Approximate values from a learned model for known or invented materials (not calculations):

Q: What does ML-r²SCAN with hybrid band edges give for Ga₂AsP with an a-Y₀.₆B₀.₄O₁.₂₉N₀.₁₄ overlayer (remark: a learned potential made the glass; this method failed a lab check)?
A: The electron barrier is 1.94 eV.

Task: estimate the ML-HSE06 result for C10H11NO2 (space group P1).
Answer: electronic permittivity 2.76

Task: estimate the ML model of the study of adsorption in HSE06 (starting from r²SCAN's structures) result for the (11-20) surface of MgZrO3 (space group R-3).
Answer: adsorption energy of F by HSE06 0.71 eV

Task: estimate the ML-r²SCAN+rVV10 result for the PbCN₂ (021) surface (space group Pnma).
Answer: surface energy 0.36 J/m2

Q: What does ML-r²SCAN give for C₁₀H₁₈N₈O₁₄U (space group P1̄)?
A: The electronic permittivity by r2SCAN is 2.71.

Task: estimate the ML-r²SCAN result for TbNb₄Cu₄NO₁₀ (space group P3̄m1).
Answer: shear modulus 64 GPa

Task: estimate the ML-r²SCAN+rVV10 result for the (0001) surface of CaBe2As2 (space group P-3m1).
Answer: surface energy 0.71 J/m2

Q: What does ML-r²SCAN give for amorphous Ta78La22 oxide (remark: a learned potential made the glass)?
A: The static dielectric constant is 19.6.

Q: What does ML-r²SCAN give for the Hf₆ReFe (112) surface (space group I4/mmm)?
A: The work function is 3.83 eV.

Q: What does ML-r²SCAN+rVV10 give for Al₁₃.₈Si₁₃.₄Ta₇.₂O₆₅.₆ glass (remark: a learned potential made the glass)?
A: The density is 3.82 g/cm³.

Task: estimate the ML-r²SCAN+rVV10 result for bilayer Bi2Se3 (remark: this method failed a lab check).
Answer: work of separation 0.287 J/m²

Task: estimate the ML-r²SCAN result for Ti₅VSb₂ (space group P4̄m2).
Answer: plasma frequency 2.10 eV